ML-r²SCAN predicts that a dilute La solute in Sn (I41/amd) has a solution energy E_sol (elemental solute reference) of -1.61 eV.
ML-r²SCAN gives Mo3Zr on amorphous Al2O3 (remark: a learned potential made the glass) an unrelaxed Wad of 2.72 J/m^2.
ML-r2SCAN+rVV10 with HSE06 band edges gives the Cmc21 Si2N2O(100)/F-43m TiCoSb(110) interface, coincidence cell 2 a valence band lineup (film measured from the substrate) of -2.08 eV.
an ML model of a dielectric-dependent hybrid+SOC gives the β-Ga0.75Al1.25O3/β-Ga1.25Al0.75O3 interface, coherently strained to (010)-oriented β-Al0.25Ga1.75O3 (remark: this method failed a lab check) a valence band lineup (first layer measured from the second layer) of -0.09 eV.
ML-r²SCAN gives LiOSb2 (R-3m) a modulus of rigidity (G) of 18.4 GPa.
ML-HSEsol gives LiMg2GaSeS3 (P3m1) an electronic dielectric constant of 4.44.
ML-r2SCAN+rVV10 gives Im-3m Fe(110) on a P-6m2 MoC(10-10) substrate (remark: this method failed a lab check) a separation work of 5.63 J/m^2.
ML-r²SCAN gives the Mo–Cu exchange defect in CuFe2Mo2 (P4/mbm) (charge: 0) an E_f (close antisite pair) of 0.77 eV.
ML-r2SCAN+rVV10 predicts that AsSb4Te3Y8 (R-3m) has a formation energy of -1.57 eV atom⁻¹.
ML-r²SCAN predicts that the (10-2) surface of Al2TeO6 (P21/c) has a r²SCAN adsorption energy of N of 2.36 eV.
ML-r²SCAN predicts that a K/ZnTe(001) stack has an interfacial energy of -2.10 J/m^2.
ML-GW (G0W0@r2SCAN) predicts that La2Te3 (Fddd) has an estimated energy band gap of 2.03 eV.
ML-r²SCAN predicts that BiCdF5 (C2/c) (remark: without LO-TO splitting) has a highest-frequency Γ mode without LO–TO splitting of 478 1/cm.
ML-r2SCANh predicts that Bi2Cs2S13Ta2 (P21/c) has an estimated energy band gap of 2.45 eV.
ML-r²SCAN predicts that Ca2Cu3As4 (Ibam) has an estimated energy band gap of 0.00 eV.
ML-r²SCAN predicts that GeS2Sc6Ta3 (C2/m) has a modulus of rigidity (G) of 51 GPa.
ML-r2SCAN+rVV10 predicts that Ta3B4RuW8 (P-6m2) has a bulk modulus of 321 GPa.
ML-r²SCAN gives the (111) facet of Ge3La3Pt2 (Cmcm) an E_vac − EF of 2.96 eV.
ML-r²SCAN gives a-Fe76Si11B7P6 (at.%) (remark: a learned potential made the glass) a formation energy relative to the pure elements of -0.06 eV atom⁻¹.
ML-SCAN predicts that CaLu3Zr7ScAs12 (P21/m) has a formation energy of -1.43 eV atom⁻¹.
ML-HSE06+SOC predicts that the Al0.5625In0.4375As/Ge interface, coherently strained to (110)-oriented Ge (remark: this method failed a lab check) has a valence band lineup (first layer measured from the second layer) of -0.72 eV.
ML-r2SCAN+rVV10 predicts that amorphous Ge20Sb18Te62 (remark: a learned potential made the glass) has a density of 5.66 g/cm3.
ML-r2SCAN+rVV10 predicts that CsRbFe2Te4 (Imm2) has an estimated energy band gap of 0.69 eV.
ML-r²SCAN gives Be in Pt at 750 K an intergranular segregation free energy of -0.37 eV.